ML estimates for possibly hypothetical materials.

Formula & Functional & Remark & Formation energy [eV/atom] \\
\hline
amorphous Ge89Ni11 oxide & ML-r2SCAN+rVV10 & a learned potential made the glass & -1.70 \\
Sb-Ga glass (23 at.% Ga, balance Sb) & ML-r2SCAN+rVV10 & a learned potential made the glass & 0.04 \\
Se-Sb-As glass (39 at.% Sb and 14 at.% As, balance Se) & ML-r2SCAN+rVV10 & a learned potential made the glass & -0.10 \\
amorphous Co70Ni24Nb6 & ML-r2SCAN & a learned potential made the glass & 0.09 \\
amorphous Sb19Se49Te32 & ML-r2SCAN+rVV10 & a learned potential made the glass & -0.02 \\
melt-quenched amorphous (Ga2O3)0.22(ZnO)0.387(SiO2)0.28(In2O3)0.113 & ML-r2SCAN+rVV10 & a learned potential made the glass & -2.10 \\
Al-H-N glass (21 at.% H and 8 at.% N, balance Al, density 2.243 g/cm³) & ML-r2SCAN+rVV10 & a learned potential made the glass & -0.08 \\
(Nb0.67Ta0.33)2O5 glass & ML-r2SCAN+rVV10 & a learned potential made the glass & -2.90 \\
S-Ge-Se glass (34 at.% Ge and 29 at.% Se, balance S) & ML-r2SCAN+rVV10 & a learned potential made the glass & -0.24 \\
glassy Fe-B-Si (20 at.% B and 9 at.% Si, balance Fe) & ML-r2SCAN & a learned potential made the glass & -0.03 \\
Ta-Hf-Al-O glass (cation ratio Ta:Hf:Al = 80:13:7) & ML-r2SCAN+rVV10 & a learned potential made the glass & -3.12 \\
Se-Bi-Si glass (29 at.% Bi and 14 at.% Si, balance Se) & ML-r2SCAN+rVV10 & a learned potential made the glass & -0.31 \\
Ge-Sb-Te-Se glass (34 at.% Sb, 18 at.% Te and 6 at.% Se, balance Ge) & ML-r2SCAN+rVV10 & a learned potential made the glass & 0.10 \\
Si0.642N0.358:H glass (5 at.% H, density 2.637 g/cm³) & ML-r2SCAN+rVV10 & a learned potential made the glass & -0.48 \\
46.6La$_{2}$O$_{3}$-25.9Al$_{2}$O$_{3}$-17.2PbO-10.3HfO$_{2}$ glass (mol%) & ML-r2SCAN+rVV10 & a learned potential made the glass & -3.38 \\
Zr-Si-N-H glass (27 at.% Si, 11 at.% N and 9 at.% H, balance Zr, density 2.029 g/cm³) & ML-r2SCAN+rVV10 & a learned potential made the glass & -0.78 \\
(La0.57Al0.43)2O3 glass & ML-r2SCAN+rVV10 & a learned potential made the glass & -3.53 \\
silicon titanium boron phosphorus oxide glass (Si0.34Ti0.25B0.23P0.18O1.975) & ML-r2SCAN+rVV10 & a learned potential made the glass & -2.82 \\
(Ti0.74Hf0.26)O2 glass & ML-r2SCAN+rVV10 & a learned potential made the glass & -3.42 \\
amorphous Ga73Ti17Zr10 oxide & ML-r2SCAN+rVV10 & a learned potential made the glass & -2.44 \\
boron silicon strontium oxide glass (B0.66Si0.27Sr0.07O1.6) & ML-r2SCAN+rVV10 & a learned potential made the glass & -2.72 \\
Te-In-Ga glass (11 at.% In and 8 at.% Ga, balance Te) & ML-r2SCAN+rVV10 & a learned potential made the glass & -0.08 \\
Se-Si-Te glass (43 at.% Si and 5 at.% Te, balance Se) & ML-r2SCAN+rVV10 & a learned potential made the glass & -0.27 \\
amorphous Si52O48 at 2.564 g/cm³ & ML-r2SCAN+rVV10 & a learned potential made the glass & -1.61 \\